Approximate values: calculated results with some random noise added.

The short answer is that the approximate r2SCAN with HSE06 band edges p-type barrier height for W3V on amorphous SiO2 (remark: a learned potential made the glass; doubtful) is 5.33 eV.
Within the approximate hybrid DFT (HSE06) approximation, the (2+/+) charge transition level below the CBM for a Cu interstitial defect paired with substitutional Mg on the Al site (Cu_i–Mg_Al) in α-Al2O3 (R-3c, #167) (remark: Mg_Al–Cu_i(+2) can rearrange into a lower defect; Mg_Al–Cu_i can rearrange into a lower defect) takes the value about 6.48 eV.
For the n-type barrier height of V3Ir on BeTe(001) (remark: this method failed its lab check), approximate r2SCAN with HSE06 band edges yields about 1.99 eV.
In approximate DFT (r2SCAN), the upper limit of the migration energy within the (0 1 0) plane associated with B_i migration in HfO2 (Pca2_1, #29, polar orthorhombic, 3+ charge state) is about 1.61 eV.
[approximate hybrid DFT (HSE06)] The binding energy (isolated defects minus complex) for n-type limit, EF = Ec for an O interstitial defect paired with an O interstitial defect (O_i–O_i) in zincblende Si0.5Ge0.5 (ordered mixed crystal) is about 0.96 eV.
In the case of Sb_i migration in YF3 (Pnma, #62, orthorhombic, 1- charge state) (remark: The r2SCAN search in 64 sites also met a path whose top is at only about 0.5 eV; The lowest form's or the saddle's largest moves, in the smaller cell and then in HSE06, add up to over 0.8 Å, so HSE06's value is less sure), the migration energy for two-dimensional diffusion in the (0 1 0) plane from approximate DFT (r2SCAN) is about 0.84 eV.
System: InGaP2 (110) with a Sr5Ge3 overlayer (remark: this method failed its lab check); functional: approximate r2SCAN with HSE06 band edges; p-type barrier height: about 1.36 eV.
For substitutional Sc on the Hf site paired with substitutional Al on the Zr site (Sc_Hf–Al_Zr) in ordered Hf0.5Zr0.5O2 (Pc, #7, ordered mixed crystal) (remark: Al_Zr–Sc_Hf can rearrange into a lower defect), the metastable (-/2-) charge transition level above the VBM at the approximate DFT (r2SCAN) level of theory is about 1.0 eV.
